1. Y3ScC2 (space group C2/m): ML-r2SCAN, quasi-harmonic to first order average linear CTE at 300 K (r2SCAN) 7.5 ppm/K
2. Hf2TiNi3 (space group #59): ML-DFT-r2SCAN average linear thermal expansion coefficient at 300 K 9.0 ppm/K
3. ReNBr2 (space group #44): ML-DFT-r2SCAN average linear thermal expansion coefficient at 300 K 13.9 ppm/K
4. Hf3Zr3Cu4As8 (space group #201): ML-r2SCAN+rVV10, quasi-harmonic to first order average linear CTE at 300 K (r2SCAN) 10.9 ppm/K
5. Mn6Fe35Si5B12 (space group #225): ML-r2SCAN, quasi-harmonic to first order average linear CTE at 300 K (r2SCAN) 11.0 ppm/K
6. GaSi18As6 (space group #162): ML-r2SCAN, quasi-harmonic to first order average linear CTE at 300 K (r2SCAN) 8.7 ppm/K
7. HfRh5 (space group #216): ML-r2SCAN, quasi-harmonic to first order average linear CTE at 300 K (r2SCAN) 8.5 ppm/K
8. ErSb (space group #194): ML-DFT-r2SCAN average linear thermal expansion coefficient at 300 K 10.1 ppm/K
9. AgInO2 (space group R-3m): ML-DFT-r2SCAN average linear thermal expansion coefficient at 300 K 5.9 ppm/K
10. Ni2CrTh4N7 (space group #71): ML-r2SCAN, quasi-harmonic to first order average linear CTE at 300 K (r2SCAN) 8.1 ppm/K
11. BaZnTe2O8 (space group #43): ML-r2SCAN, quasi-harmonic to first order average linear CTE at 300 K (r2SCAN) 9.2 ppm/K
12. Mg3Ti3Pt2O4 (space group I4/m): ML-DFT-r2SCAN average linear thermal expansion coefficient at 300 K 9.9 ppm/K
13. Mo15Os (space group #221): ML-DFT-r2SCAN average linear thermal expansion coefficient at 300 K 5.7 ppm/K
14. La3S4 (space group #98): ML-r2SCAN, quasi-harmonic to first order average linear CTE at 300 K (r2SCAN) 11.6 ppm/K
15. Nb3S2 (space group #127): ML-DFT-r2SCAN average linear thermal expansion coefficient at 300 K 8.5 ppm/K
16. Ni8Pt7W (space group #129): ML-r2SCAN, quasi-harmonic to first order average linear CTE at 300 K (r2SCAN) 10.1 ppm/K